Output of a DFT surrogate for known or invented materials.

At the ML-r2SCAN+rVV10 level, CsK₂In₃As₂ [R-3m] shows an electron band mass of 0.19 mₑ.
According to ML-r2SCAN+rVV10, cubic pyrochlore cadmium pyroniobate has an electron band mass of 0.4 mₑ.